Surrogate-model predictions

the hexagonal NiSb (0001)/cubic Co₂MnAl (111) interface was studied in estimated r²SCAN+rVV10, where its work per unit area to separate the interface into two free surfaces equals 4.8 J/m².
Within estimated r²SCAN+rVV10, P63/mmc Er(10-10) on Fm-3m KBr(110) (remark: this method failed a lab check: work of separation) is found to have a work per unit area to separate the interface into two free surfaces of 0.5 J/m².
P-3m1 CaZn2P2(0001) on R-3m TlErS2(0001) was studied in estimated r²SCAN+rVV10, where its work per unit area to separate the interface into two free surfaces equals 0.3 J/m².
Within estimated r²SCAN+rVV10, the hexagonal Hf (0001)/orthorhombic Ca₃Ti₂O₇ (100) interface (remark: this method failed a lab check: work of separation) is found to have a work per unit area to separate the interface into two free surfaces of 2 J/m².
Within estimated r²SCAN+rVV10, the cubic TiNiSn (110)/tetragonal ZrO₂ (100) interface is found to have a work per unit area to separate the interface into two free surfaces of 1.7 J/m².
Within estimated r²SCAN+rVV10, the rhombohedral Y₂C (101̄4)/rhombohedral GaGeTe (0001) interface (remark: this method failed a lab check: work of separation) is found to have a work per unit area to separate the interface into two free surfaces of 1.1 J/m².
CuAu(101) on B-ended ZrB2(0001) (aluminium diboride structure) was studied in estimated r²SCAN+rVV10 (remark: this method has passed no lab check, and failed one on pairs that react), where its reversible work per unit area to separate the interface into two free surfaces equals 3.4 J/m².
P4/mbm Mo3B2(110) on R-3m NaInS2(10-11) was studied in estimated r²SCAN+rVV10 (remark: this method failed a lab check: work of separation), where its work per unit area to separate the interface into two free surfaces equals 2.2 J/m².
the cubic TiRe (100)/cubic AlAs (110) interface was studied in estimated r²SCAN+rVV10 (remark: this method failed a lab check: work of separation), where its work per unit area to separate the interface into two free surfaces equals 3.5 J/m².
Within estimated r²SCAN+rVV10, the tetragonal Ba₂ZrO₄ (001)/cubic HfO₂ (111) interface is found to have a work per unit area to separate the interface into two free surfaces of 0.6 J/m².
Within estimated r²SCAN+rVV10, the orthorhombic YAlO₃ (001)/cubic Dy₂O₃ (110) interface is found to have a work per unit area to separate the interface into two free surfaces of 2 J/m².
Within estimated r²SCAN+rVV10, Pnma Ni3B(011) on Fm-3m Cu(100) is found to have a work per unit area to separate the interface into two free surfaces of 3.7 J/m².
Within estimated r²SCAN+rVV10, the cubic YIr₂ (110)/tetragonal Pt₂Si (101) interface is found to have a work per unit area to separate the interface into two free surfaces of 3.8 J/m².
the orthorhombic PdS₂ (001)/tetragonal SnO (001) interface was studied in estimated r²SCAN+rVV10, where its work per unit area to separate the interface into two free surfaces equals 0.4 J/m².
Within estimated r²SCAN+rVV10, Pnma BaBr2(001) on R-3 La4Ti3O12(0001) is found to have a work per unit area to separate the interface into two free surfaces of 0.6 J/m².
Within estimated r²SCAN+rVV10, the hexagonal Sr (0001)/cubic Mo (110) interface is found to have a work per unit area to separate the interface into two free surfaces of 2.1 J/m².
Within estimated r²SCAN+rVV10, the hexagonal NbSe₂ (0001)/orthorhombic SrY₂O₄ (100) interface (remark: this method failed a lab check: work of separation) is found to have a work per unit area to separate the interface into two free surfaces of 0.6 J/m².
the hexagonal CuS (0001)/tetragonal ZnCN₂ (110) interface was studied in estimated r²SCAN+rVV10 (remark: this method failed a lab check: work of separation), where its work per unit area to separate the interface into two free surfaces equals 0.6 J/m².
the cubic Ag (110)/monoclinic CuAl (101̄) interface was studied in estimated r²SCAN+rVV10, where its work per unit area to separate the interface into two free surfaces equals 2.5 J/m².
the hexagonal V₂AlC (101̄0)/hexagonal Re (101̄0) interface was studied in estimated r²SCAN+rVV10, where its work per unit area to separate the interface into two free surfaces equals 3.5 J/m².
Within estimated r²SCAN+rVV10, R-3m RbLaO2(10-14) on Fd-3m MgSc2S4(100) is found to have a work per unit area to separate the interface into two free surfaces of 1.1 J/m².
P4/mmm TaRu(101) on Pnma GdGaO3(100) was studied in estimated r²SCAN+rVV10 (remark: this method failed a lab check: work of separation), where its work per unit area to separate the interface into two free surfaces equals 2.8 J/m².
Re (0001) on an Y₂Si₂O₇ (111) substrate was studied in estimated r²SCAN+rVV10 (remark: this method failed a lab check: a work of adhesion's change between two substrates), where its reversible work per unit area to separate the interface into two free surfaces equals 1 J/m².
Within estimated r²SCAN+rVV10, the hexagonal CaAgP (101̄0)/cubic PbS (100) interface is found to have a work per unit area to separate the interface into two free surfaces of 1.2 J/m².
Within estimated r²SCAN+rVV10, the cubic ThGe (100)/cubic ErSb (100) interface is found to have a work per unit area to separate the interface into two free surfaces of 1.7 J/m².
Within estimated r²SCAN+rVV10, the hexagonal Be (0001)/hexagonal C (0001) interface is found to have a work per unit area to separate the interface into two free surfaces of 0.4 J/m².
Within estimated r²SCAN+rVV10, the hexagonal Nb₂GaC (0001)/hexagonal ZrNi₃ (101̄0) interface is found to have a work per unit area to separate the interface into two free surfaces of 5.2 J/m².
Fm-3m Pt(100) on Fm-3m Pd(100) was studied in estimated r²SCAN+rVV10, where its work per unit area to separate the interface into two free surfaces equals 4.6 J/m².
the hexagonal Dy (101̄1)/tetragonal Zr₃Te (101) interface was studied in estimated r²SCAN+rVV10, where its work per unit area to separate the interface into two free surfaces equals 2.2 J/m².
the cubic K (100)/cubic Y₂C₃ (100) interface was studied in estimated r²SCAN+rVV10, where its work per unit area to separate the interface into two free surfaces equals 0.8 J/m².
the cubic Ni (110)/orthorhombic PdP₂O₆ (010) interface was studied in estimated r²SCAN+rVV10 (remark: this method failed a lab check: work of separation), where its work per unit area to separate the interface into two free surfaces equals 1.1 J/m².
Within estimated r²SCAN+rVV10, the cubic Ag (111)/cubic NiSi₂ (111) interface is found to have a work per unit area to separate the interface into two free surfaces of 2 J/m².